ML-r2SCAN+rVV10 predicts that Ta₂Se₃S₆ (space group P1̄, triclinic) has a valence-band hole effective mass of 1.59 mₑ.
ML-r2SCAN, quasi-harmonic to first order gives RuFeTi₄C (space group P3m1, trigonal) an αV/3 at 300 K (r2SCAN) of 7.0 10⁻⁶/K.
ML-r2SCAN+rVV10 gives the (101̄3) facet of TaGe₂ (space group P6₄22, hexagonal) a surface energy σ of 1.84 J m⁻².
ML-r2SCAN meta-GGA predicts that the (211) facet of MoSn₂GaCa₂Ba₃ (space group Fm3̄m, cubic) has an E_vac − EF of 2.46 eV.
ML-r2SCAN meta-GGA gives LaSiAs₃ (space group Pna2₁, orthorhombic) a valence-band hole effective mass of 0.67 mₑ.
ML-r2SCAN+rVV10 predicts that Mn₃SiSe₅ (space group C222, orthorhombic) has an average electron effective mass of 1.42 mₑ.
ML-r2SCAN meta-GGA gives Ag₃Cu₂Ca₄ (space group C2/m, monoclinic) a plasma frequency of 4.31 eV.
ML-r2SCAN meta-GGA gives the (103) surface of AgSbSi2P4 (space group I-4) a surface energy σ of 0.60 J m⁻².
ML-r2SCAN+rVV10 predicts that amorphous Se₀.₆₅Sn₀.₃₅ (remark: a learned potential made the glass) has an elastic modulus of 24.4 GPa.
ML-r2SCAN with hybrid band edges gives amorphous Al0.9Mg0.1O1.05N0.26 on monolayer WS2 (remark: a learned potential made the glass; this method failed a lab check) a conduction band offset (insulator relative to the semiconductor) of 1.84 eV.
ML-r2SCAN meta-GGA gives Mn₂Nb₃S₆ (space group P6₃/mmc, hexagonal) an elastic shear modulus of 59 GPa.
ML-r2SCAN meta-GGA predicts that Cu₀.₄₁B₀.₃₆Hf₀.₂₃ glass (remark: a learned potential made the glass) has an energy of formation of -0.23 eV per atom.
ML-DD-RSH-CAM gives Vac_N in Mg₆CaBaSi₂N₈ (space group P6̄m2, hexagonal) (remark: further charges may be stable) a (+1/0) thermodynamic transition level above the valence band edge of 3.42 eV.
ML-r2SCAN meta-GGA predicts that CdSeO3 (space group P21/c) (remark: without LO-TO splitting) has a maximum zone-center phonon frequency (no LO-TO splitting) of 825 cm⁻¹.
ML-r2SCAN+rVV10 predicts that amorphous lanthanum zirconium oxynitride (La₀.₅Zr₀.₅O₀.₈₉₃N₀.₅₇₁) (remark: a learned potential made the glass) has a dens. of 5.83 g/cm^3.
ML-HSE06 hybrid DFT gives the (001) surface of Ba2BeO3 (space group C2/c) (from the bulk band edges) a valence band maximum below the vacuum level of 4.91 eV.